Estimated by a model fitted to DFT

- cubic barium sulfide (100) with a fcc copper (100) overlayer: ML-estimated r2SCAN+rVV10 (remark: this method failed a lab check: work of separation) work of separation 0.87 J/m²
- orthorhombic iron diselenide (010) with a delafossite PtCoO2 (01-12) overlayer: ML-estimated r2SCAN+rVV10 (remark: this method failed a lab check: work of separation) work of separation 0.94 J/m²
- tetragonal lanthanum copper oxysulfide (102) with an orthorhombic lanthanum scandate (001) overlayer: ML-estimated r2SCAN+rVV10 work of separation 1.02 J/m²
- orthorhombic zinc orthostannate (001) [spinel (100)] with a cubic yttrium hexaboride (110) overlayer: ML-estimated r2SCAN+rVV10 (remark: this method failed a lab check: work of separation) work of separation 2.5 J/m²
- tetragonal NaMgAs (101) with a hexagonal hafnium (0001) overlayer: ML-estimated r2SCAN+rVV10 (remark: this method failed a lab check: work of separation) work of separation 1.29 J/m²
- orthorhombic dicesium trisulfide (010) with a cubic Laves phase ScNi2 (100) overlayer: ML-estimated r2SCAN+rVV10 (remark: this method failed a lab check: work of separation) work of separation 1.67 J/m²
- Pm-3m YPt3(100) on I4/mmm Ba4Sb2O(001): ML-estimated r2SCAN+rVV10 (remark: this method failed a lab check: work of separation) work of separation 1.81 J/m²
- orthorhombic TaNi3 (001) with a face-centered cubic nickel (111) overlayer: ML-estimated r2SCAN+rVV10 work of separation 4.75 J/m²
- tetragonal copper aluminum diselenide (110) with a cubic calcium fluoride (110) overlayer: ML-estimated r2SCAN+rVV10 work of separation 0.95 J/m²
- orthorhombic tungsten ditelluride (001) with a full-Heusler Co2FeAl (110) overlayer: ML-estimated r2SCAN+rVV10 work of separation 1.12 J/m²
- rhombohedral nickel carbide (01-12) with an orthorhombic iron carbide (010) overlayer: ML-estimated r2SCAN+rVV10 work of separation 5.42 J/m²
- tetragonal yttrium disilicide (001) with a tetragonal diplatinum silicide (100) overlayer: ML-estimated r2SCAN+rVV10 work of separation 2.91 J/m²
- silica (001) (P4_12_12) with a hexagonal cobalt (10-11) overlayer: ML-estimated r2SCAN+rVV10 (remark: this method failed a lab check: work of separation) work of separation 2.02 J/m²
- cubic LuPd (100) with a hexagonal zirconium (0001) overlayer: ML-estimated r2SCAN+rVV10 work of separation 3.35 J/m²
- cubic rubidium selenide (111) with a hexagonal niobium disilicide (0001) overlayer: ML-estimated r2SCAN+rVV10 (remark: this method failed a lab check: work of separation) work of separation 0.45 J/m²
- cubic TmMg (100) with a hexagonal zirconium (10-11) overlayer: ML-estimated r2SCAN+rVV10 work of separation 2.56 J/m²